Estimated by a model fitted to DFT

formula, theory, remark, work of separation [J m⁻²]
film of BaSrTi₂O₆ (110) [perovskite (100)] on BaMg₂Sb₂ (0001), estimated r2SCAN+rVV10, -, 1.38
film of Ba₃As₂O₈ (0001) on PbClF (001), estimated r2SCAN+rVV10, -, 0.27
P63/mcm Hf5Si3(10-11) on R-3m KDyS2(10-14), estimated r2SCAN+rVV10, this method failed a lab check: work of separation, 1.45
Bi (0001) on a WSi₂ (101) substrate, estimated r2SCAN+rVV10, "this method has passed no lab check, and failed one on pairs that react", 1
film of HfGeO₄ (112) on HfSiO₄ (100), estimated r2SCAN+rVV10, -, 2.2
film of PtSe₂ (0001) on InGaN₂ (110) [wurtzite (10-10)], estimated r2SCAN+rVV10, this method failed a lab check: work of separation, 0.59
film of NbAs (001) on ScTaO₄ (110), estimated r2SCAN+rVV10, this method failed a lab check: work of separation, 1.52
Fm-3m VH2(110) on Fd-3m Ge(110), estimated r2SCAN+rVV10, this method failed a lab check: work of separation, 2.19
film of TaGe₂ (0001) on MoSi₂ (101), estimated r2SCAN+rVV10, -, 2.96
Pm-3n V3Sn(100) on Pnma PdGe(101), estimated r2SCAN+rVV10, -, 3.07
film of TaO₂ (100) on Ni₂In₃ (0001), estimated r2SCAN+rVV10, -, 0.68
film of WC (101̄0) on PdS₂ (001), estimated r2SCAN+rVV10, this method failed a lab check: work of separation, 0.83
film of ScNi₂ (110) on TiTe₂ (0001), estimated r2SCAN+rVV10, -, 2.11
film of RuAl₂ (111) on BAs (110), estimated r2SCAN+rVV10, -, 2.09
film of NbGe₂ (101̄0) on fcc Co (110), estimated r2SCAN+rVV10, -, 4.04
Pm-3m YbIn(110) on I4/mmm In(101), estimated r2SCAN+rVV10, -, 1.62
film of BaO₂ (001) on HgI₂ (001), estimated r2SCAN+rVV10, -, 0.3
Mo (110) on a MgWO₄ (1̄11) substrate, estimated r2SCAN+rVV10, this method failed a lab check: a work of adhesion's change between two substrates, 1.77
film of AlSb (110) on Rh₂S₃ (010), estimated r2SCAN+rVV10, -, 1.69
film of KHoS₂ (101̄1) on La₂O₂Se (0001), estimated r2SCAN+rVV10, -, 0.49
Cmc21 K2S3(110) on Cmc21 Rb2S3(110), estimated r2SCAN+rVV10, -, 0.55
film of Ga₄GeO₈ (201̄) on KH (100), estimated r2SCAN+rVV10, -, 0.55
film of SrTl (110) on PbClF (001), estimated r2SCAN+rVV10, this method failed a lab check: work of separation, 0.85
film of NbO (110) on tetragonal ZrO₂ (100), estimated r2SCAN+rVV10, this method failed a lab check: work of separation, 1.59
film of Mg (101̄0) on YbIn (110), estimated r2SCAN+rVV10, -, 1.59
P6/mmm ZrB2(10-11) on F-43m GaAs(110), estimated r2SCAN+rVV10, this method failed a lab check: work of separation, 1.69
film of YB₂ (112̄0) on LaMg (111), estimated r2SCAN+rVV10, -, 2.57
Cd(0001) on LiYF4(101) (scheelite structure), estimated r2SCAN+rVV10, this method failed a lab check: a work of adhesion's change between two substrates, 0.29
C2/m Pt3Si(110) on I41/amd ScPO4(110), estimated r2SCAN+rVV10, this method failed a lab check: work of separation, 0.84
K (110) on a Mo₂B (101) substrate, estimated r2SCAN+rVV10, "this method has passed no lab check, and failed one on pairs that react", 1.11
Fd-3m ScNi2(100) on Im-3m Mo(110), estimated r2SCAN+rVV10, -, 4.08
film of CrB₄ (101) on HoRh (100), estimated r2SCAN+rVV10, -, 4.08